Properties predicted by machine learning for possibly hypothetical materials

Calculations on the interface of Ca0.5Pb0.5Zr0.5Sn0.5O3 with lead titanate, (001) orientation, at the in-plane lattice constant of KNbO3 with an ML model of a dielectric-dependent hybrid + spin-orbit coupling (remark: this method failed a lab check) yield a hole barrier from the first layer into the second of -0.25 eV.
Calculations on the (211) surface plane of Ba-Ru compound BaRu6 (space group Pm-3m, no. 221) with ML-PBEsol yield a surface energy of 1.48 J/m².
Calculations on the (001) surface plane of K-Zn-Sn compound K4ZnSn2 (space group P2_1/m, no. 11) with ML-r2SCAN+rVV10 yield an ionization potential of 2.00 eV.
With ML-r2SCAN+rVV10 with HSE06 band edges, we obtain for a zirconium silicon telluride contact to single-layer bismuth oxybromide (remark: this method failed a lab check) an electron barrier of 0.04 eV.
Calculations on NaLiB2C2 (space group P-6m2) with ML-r²SCAN yield a mean linear thermal expansion at 300 K of 8.9 ppm/K.
Calculations on a Mn substitutional on Zr in cubic ZrOS (in the growth environment that most promotes this defect) with ML-r2SCAN with HSE06 band edges (remark: further charges may be stable) yield a formation energy with Fermi level in mid gap of 1.71 eV.
With ML-r²SCAN, we obtain for the Mg-Ru-Cu compound Mg2Ru2Cu (space group I4/mmm, no. 139) a bulk modulus of 112 GPa.
Calculations on the (10-10) surface plane of barium manganese silicide (BaMnSi) (space group P6_3/mmc, no. 194) with ML-r²SCAN yield a surface energy of 0.78 J/m².
Calculations on crystalline Au3Mo on top of a-HfSiO4 with ML-r²SCAN (remark: a learned potential made the glass; this method failed a lab check) yield an effective work function of 4.94 eV.
With ML-r2SCAN+U, we obtain for Na10MnFe6InO32P7 (space group P1, no. 1) an estimated band gap of 1.82 eV.
Calculations on a Sc substitutional on Mg in Mg2P2O7 (space group C2/m, no. 12) with ML-HSE06 (remark: further charges may be stable) yield a transition level above valence band (+1/0) of 6.02 eV.
With ML-r²SCAN, we obtain for Ti4GaSi7 (space group I-4m2) an estimated band gap of 0.00 eV.
With ML-r2SCAN+rVV10 with HSE06 band edges, we obtain for a cubic palladium(110)/tetragonal tungsten trioxide (001) stack (remark: this method failed a lab check) an electron barrier of -0.47 eV.
With ML-r²SCAN, we obtain for the (112) surface of Ba2In3Al5 (space group P-4m2) an adsorption energy of S by r2SCAN of -2.01 eV.
Calculations on GaMnPuLa4S10 (space group P6_3, no. 173) with ML-r2SCAN and HSE06 yield an electronic permittivity of 6.34.
Calculations on the (01-1) surface plane of In5AlScC3N3 (space group P1, no. 1) (from the bulk band edges) with ML-r²SCAN yield an ionization potential of 4.64 eV.